Machine-learning estimates for possibly hypothetical materials (not first-principles results):

When cubic cadmium telluride (110)/cubic bismuth ruthenate (100), lattice match 2 is calculated with ML-r²SCAN+rVV10 (remark: this method failed a lab check), the W_sep is 0.6 J m⁻².
We ran ML-DFT (r2SCAN) on the (211) surface of SrB2S4 (space group Fddd) and found that its ionization potential (IP) is 5.8 eV.